Estimates for ideal, clean interfaces

[ML-predicted r2SCAN+rVV10] Pd13Te3(111) on a TiRe(111) substrate: work of separation = 5.3 J/m²
[ML-predicted r2SCAN+rVV10] ruthenium aluminide (100) on a LaRh(010) substrate: work of separation = 3.2 J/m²